Estimates from a network trained on simulations for known or invented materials (not simulated directly).

## amorphous Zn43Ge32In17W8 oxide
ML-r2SCAN with HSE06's shift results
remark: a learned potential made the glass; this method failed a lab check
predicted Tauc gap: 3.4 eV

## melt-quenched amorphous Ge<sub>39</sub>As<sub>21</sub>Sb<sub>8</sub>Te<sub>32</sub> (at.%)
ML-r2SCAN with HSE06's shift results
remark: a learned potential made the glass; this method failed a lab check
predicted Tauc gap: 0.4 eV

## melt-quenched amorphous Si<sub>0.37</sub>P<sub>0.37</sub>Y<sub>0.18</sub>Zr<sub>0.08</sub>O<sub>1.576</sub>N<sub>0.346</sub>
ML-r2SCAN with HSE06's shift results
remark: a learned potential made the glass; this method failed a lab check
predicted Tauc gap: 4.9 eV

## melt-quenched amorphous (Al<sub>2</sub>O<sub>3</sub>)<sub>0.6</sub>(TeO<sub>2</sub>)<sub>0.304</sub>(BaO)<sub>0.096</sub>
ML-r2SCAN with HSE06's shift results
remark: a learned potential made the glass; this method failed a lab check
predicted Tauc gap: 4.3 eV

## amorphous Hf55Nb19Si18Sr8 oxide
ML-r2SCAN with HSE06's shift results
remark: a learned potential made the glass; this method failed a lab check
predicted Tauc gap: 4.6 eV

## melt-quenched amorphous (SiO<sub>2</sub>)<sub>0.562</sub>(MgO)<sub>0.315</sub>(B<sub>2</sub>O<sub>3</sub>)<sub>0.124</sub>
ML-r2SCAN with HSE06's shift results
remark: a learned potential made the glass; this method failed a lab check
predicted Tauc gap: 6.6 eV

## amorphous Mg54Ge40Si6 oxide
ML-r2SCAN with HSE06's shift results
remark: a learned potential made the glass; this method failed a lab check
predicted Tauc gap: 4.3 eV

## melt-quenched amorphous (TeO<sub>2</sub>)<sub>0.76</sub>(Nb<sub>2</sub>O<sub>5</sub>)<sub>0.073</sub>(TiO<sub>2</sub>)<sub>0.123</sub>(Ta<sub>2</sub>O<sub>5</sub>)<sub>0.045</sub>
ML-r2SCAN with HSE06's shift results
remark: a learned potential made the glass; this method failed a lab check
predicted Tauc gap: 3.6 eV

## amorphous Sb87Sn8Fe5 oxide
ML-r2SCAN with HSE06's shift results
remark: a learned potential made the glass; this method failed a lab check
predicted Tauc gap: 2.9 eV

## melt-quenched amorphous Si<sub>19</sub>Se<sub>31</sub>S<sub>50</sub> (at.%)
ML-r2SCAN with HSE06's shift results
remark: a learned potential made the glass; this method failed a lab check
predicted Tauc gap: 2.1 eV

## melt-quenched amorphous (Ta<sub>2</sub>O<sub>5</sub>)<sub>0.639</sub>(BaO)<sub>0.361</sub>
ML-r2SCAN with HSE06's shift results
remark: a learned potential made the glass; this method failed a lab check
predicted Tauc gap: 4.8 eV

## melt-quenched amorphous (Al<sub>2</sub>O<sub>3</sub>)<sub>0.493</sub>(SiO<sub>2</sub>)<sub>0.403</sub>(TiO<sub>2</sub>)<sub>0.104</sub>
ML-r2SCAN with HSE06's shift results
remark: a learned potential made the glass; this method failed a lab check
predicted Tauc gap: 4.4 eV

## amorphous Se oxynitride with 15% N
ML-r2SCAN with HSE06's shift results
remark: a learned potential made the glass; this method failed a lab check
predicted Tauc gap: 3.7 eV

## melt-quenched amorphous (SiO<sub>2</sub>)<sub>0.565</sub>(Al<sub>2</sub>O<sub>3</sub>)<sub>0.176</sub>(CaO)<sub>0.259</sub>
ML-r2SCAN with HSE06's shift results
remark: a learned potential made the glass; this method failed a lab check
predicted Tauc gap: 6.5 eV

## melt-quenched amorphous (SiO<sub>2</sub>)<sub>0.591</sub>(ZrO<sub>2</sub>)<sub>0.273</sub>(B<sub>2</sub>O<sub>3</sub>)<sub>0.136</sub>
ML-r2SCAN with HSE06's shift results
remark: a learned potential made the glass; this method failed a lab check
predicted Tauc gap: 5.9 eV

## melt-quenched amorphous Ge<sub>52</sub>S<sub>48</sub> (at.%)
ML-r2SCAN with HSE06's shift results
remark: a learned potential made the glass; this method failed a lab check
predicted Tauc gap: 0.8 eV

## melt-quenched amorphous As<sub>17</sub>Se<sub>60</sub>S<sub>23</sub> (at.%)
ML-r2SCAN with HSE06's shift results
remark: a learned potential made the glass; this method failed a lab check
predicted Tauc gap: 1.6 eV

## melt-quenched amorphous (SiO<sub>2</sub>)<sub>0.746</sub>(GeO<sub>2</sub>)<sub>0.173</sub>(Al<sub>2</sub>O<sub>3</sub>)<sub>0.081</sub>
ML-r2SCAN with HSE06's shift results
remark: a learned potential made the glass; this method failed a lab check
predicted Tauc gap: 5.9 eV

## amorphous Zr65Si35 oxide
ML-r2SCAN with HSE06's shift results
remark: a learned potential made the glass; this method failed a lab check
predicted Tauc gap: 5.4 eV

## amorphous Nb75Ti13Zr12 oxide
ML-r2SCAN with HSE06's shift results
remark: a learned potential made the glass; this method failed a lab check
predicted Tauc gap: 4.2 eV

## amorphous Co46Nb46Ca8 oxide
ML-r2SCAN with HSE06's shift results
remark: a learned potential made the glass; this method failed a lab check
predicted Tauc gap: 4.1 eV

## melt-quenched amorphous Si<sub>0.65</sub>P<sub>0.19</sub>B<sub>0.16</sub>O<sub>0.272</sub>N<sub>1.162</sub>
ML-r2SCAN with HSE06's shift results
remark: a learned potential made the glass; this method failed a lab check
predicted Tauc gap: 4.5 eV

## melt-quenched amorphous (Ta<sub>2</sub>O<sub>5</sub>)<sub>0.681</sub>(TiO<sub>2</sub>)<sub>0.319</sub>
ML-r2SCAN with HSE06's shift results
remark: a learned potential made the glass; this method failed a lab check
predicted Tauc gap: 4.4 eV

## melt-quenched amorphous Ge<sub>12</sub>Te<sub>47</sub>Se<sub>41</sub> (at.%)
ML-r2SCAN with HSE06's shift results
remark: a learned potential made the glass; this method failed a lab check
predicted Tauc gap: 0.9 eV

## amorphous Si89B11 oxynitride with 74% N
ML-r2SCAN with HSE06's shift results
remark: a learned potential made the glass; this method failed a lab check
predicted Tauc gap: 4.7 eV

## amorphous Sb40In4Te50Se6
ML-r2SCAN with HSE06's shift results
remark: a learned potential made the glass; this method failed a lab check
predicted Tauc gap: 0.7 eV

## amorphous Si27As10Te63
ML-r2SCAN with HSE06's shift results
remark: a learned potential made the glass; this method failed a lab check
predicted Tauc gap: 1.0 eV

## melt-quenched amorphous (ZnO)<sub>0.76</sub>(GeO<sub>2</sub>)<sub>0.24</sub>
ML-r2SCAN with HSE06's shift results
remark: a learned potential made the glass; this method failed a lab check
predicted Tauc gap: 2.7 eV

## amorphous Al80B8Li6Si6 oxide
ML-r2SCAN with HSE06's shift results
remark: a learned potential made the glass; this method failed a lab check
predicted Tauc gap: 5.8 eV

## melt-quenched amorphous (ZnO)<sub>0.83</sub>(La<sub>2</sub>O<sub>3</sub>)<sub>0.17</sub>
ML-r2SCAN with HSE06's shift results
remark: a learned potential made the glass; this method failed a lab check
predicted Tauc gap: 3.2 eV

## melt-quenched amorphous (Ta<sub>2</sub>O<sub>5</sub>)<sub>0.887</sub>(TiO<sub>2</sub>)<sub>0.113</sub>
ML-r2SCAN with HSE06's shift results
remark: a learned potential made the glass; this method failed a lab check
predicted Tauc gap: 4.6 eV

## melt-quenched amorphous (TiO<sub>2</sub>)<sub>0.63</sub>(ZrO<sub>2</sub>)<sub>0.37</sub>
ML-r2SCAN with HSE06's shift results
remark: a learned potential made the glass; this method failed a lab check
predicted Tauc gap: 4.1 eV